Machine-learning estimates, not calculations

{"compound": "YRh2(110) [Fd-3m]/InSe(0001) [P-6m2] interface", "method": "estimated r2SCAN+rVV10", "remark": "this method failed a lab check: work of separation", "interface separation energy [J/m^2]": 1.5}
{"compound": "W(100) [Im-3m]/PtS(001) [P4_2/mmc] interface", "method": "estimated r2SCAN+rVV10", "remark": "this method failed a lab check: work of separation", "interface separation energy [J/m^2]": 4}
{"compound": "Pnma SrRuO3(010) on P63/mmc PtSn(10-10)", "method": "estimated r2SCAN+rVV10", "interface separation energy [J/m^2]": 1.5}
{"compound": "Ti2GaC(0001) [P6_3/mmc]/Ag(100) [Fm-3m] interface", "method": "estimated r2SCAN+rVV10", "interface separation energy [J/m^2]": 3.3}
{"compound": "CoGa(110) [Pm-3m]/Bi2O2S(021) [Pnnm] interface", "method": "estimated r2SCAN+rVV10", "remark": "this method failed a lab check: work of separation", "interface separation energy [J/m^2]": 0.9}
{"compound": "PtGe(101) [Pnma]/Si3N4(10-10) [P6_3/m] interface", "method": "estimated r2SCAN+rVV10", "remark": "this method failed a lab check: work of separation", "interface separation energy [J/m^2]": 2.4}
{"compound": "Ir(100) [Fm-3m]/AgCuS(100) [Cmcm] interface", "method": "estimated r2SCAN+rVV10", "remark": "this method failed a lab check: work of separation", "interface separation energy [J/m^2]": 2.8}
{"compound": "Ce(111) on a LaInO3(100) substrate", "method": "estimated r2SCAN+rVV10", "remark": "this method failed a lab check: a work of adhesion's change between two substrates", "work of interfacial separation per unit area [J/m^2]": 3}
{"compound": "Pm-3m ScPd3(111) on Fm-3m Mg2Sn(111)", "method": "estimated r2SCAN+rVV10", "remark": "this method failed a lab check: work of separation", "interface separation energy [J/m^2]": 2}
{"compound": "MoN(10-10) [P6_3mc]/SrZrO3(010) [Pnma] interface", "method": "estimated r2SCAN+rVV10", "remark": "this method failed a lab check: work of separation", "interface separation energy [J/m^2]": 2.4}
{"compound": "Zn(0001) [P6_3/mmc]/ZrB12(111) [Fm-3m] interface", "method": "estimated r2SCAN+rVV10", "interface separation energy [J/m^2]": 2.4}
{"compound": "NiSi2(110) [Fm-3m]/Nb3B4(001) [Immm] interface", "method": "estimated r2SCAN+rVV10", "interface separation energy [J/m^2]": 3.8}
{"compound": "C2/c CaAl4O7(100) on Pnnm FeAs2(010)", "method": "estimated r2SCAN+rVV10", "interface separation energy [J/m^2]": 0.7}
{"compound": "Fm-3m Ir(111) on Cmcm TaB(111)", "method": "estimated r2SCAN+rVV10", "interface separation energy [J/m^2]": 5.4}
{"compound": "Ti3SiC2(0001) [P6_3/mmc]/CaZnF4(101) [I4_1/a] interface", "method": "estimated r2SCAN+rVV10", "remark": "this method failed a lab check: work of separation", "interface separation energy [J/m^2]": 3}
{"compound": "Ca(001) on a BaO(110) substrate", "method": "estimated r2SCAN+rVV10", "remark": "this method failed a lab check: a work of adhesion's change between two substrates", "work of interfacial separation per unit area [J/m^2]": 1}
{"compound": "Cd(10-11) [P6_3/mmc]/CsAu(110) [Pm-3m] interface", "method": "estimated r2SCAN+rVV10", "remark": "this method failed a lab check: work of separation", "interface separation energy [J/m^2]": 0.8}
{"compound": "P21/c MoO2(010) on P4mm PbTiO3(100)", "method": "estimated r2SCAN+rVV10", "remark": "this method failed a lab check: work of separation", "interface separation energy [J/m^2]": 1.1}
{"compound": "Cr3Si(110) [Pm-3n]/ZrRu(100) [Pm-3m] interface", "method": "estimated r2SCAN+rVV10", "interface separation energy [J/m^2]": 5.3}
{"compound": "TaN(10-10) [P-6m2]/ZrO2(001) [P4_2/nmc] interface", "method": "estimated r2SCAN+rVV10", "remark": "this method failed a lab check: work of separation", "interface separation energy [J/m^2]": 0.8}
{"compound": "HoTl(110) [Pm-3m]/SrMg(110) [Pm-3m] interface", "method": "estimated r2SCAN+rVV10", "interface separation energy [J/m^2]": 1.5}
{"compound": "PtGe2(010) [Pnnm]/LiPd(10-11) [P-6m2] interface", "method": "estimated r2SCAN+rVV10", "interface separation energy [J/m^2]": 2.4}
{"compound": "PdTe2(0001) [P-3m1]/PdAs2(111) [Pa-3] interface", "method": "estimated r2SCAN+rVV10", "interface separation energy [J/m^2]": 1.3}
{"compound": "PrMg(110) [Pm-3m]/ThTe(110) [Pm-3m] interface", "method": "estimated r2SCAN+rVV10", "interface separation energy [J/m^2]": 1.7}
{"compound": "Fm-3m PtIn2(110) on P-3m1 HfS2(0001)", "method": "estimated r2SCAN+rVV10", "remark": "this method failed a lab check: work of separation", "interface separation energy [J/m^2]": 0.5}
{"compound": "Rh(110) [Fm-3m]/AlF3(01-12) [R-3c] interface", "method": "estimated r2SCAN+rVV10", "remark": "this method failed a lab check: work of separation", "interface separation energy [J/m^2]": 0.4}
{"compound": "Pnma CaZrO3(010) on P21/c NdS2(010)", "method": "estimated r2SCAN+rVV10", "interface separation energy [J/m^2]": 1.2}
{"compound": "CaSnO3(10-14) [R-3]/LaSeF(10-12) [P6_3/mmc] interface", "method": "estimated r2SCAN+rVV10", "interface separation energy [J/m^2]": 1.4}
{"compound": "Co(110) [Fm-3m]/SrHfO3(001) [Pnma] interface", "method": "estimated r2SCAN+rVV10", "remark": "this method failed a lab check: work of separation", "interface separation energy [J/m^2]": 1.5}
{"compound": "ZrMo2(110) [Fd-3m]/KF(100) [Fm-3m] interface", "method": "estimated r2SCAN+rVV10", "remark": "this method failed a lab check: work of separation", "interface separation energy [J/m^2]": 0.7}
{"compound": "Fm-3m NiSi2(111) on Fd-3m MgCu2(111)", "method": "estimated r2SCAN+rVV10", "interface separation energy [J/m^2]": 2.8}
{"compound": "ZnO(10-10) [P6_3mc]/RuSi(100) [P2_13] interface", "method": "estimated r2SCAN+rVV10", "interface separation energy [J/m^2]": 1.7}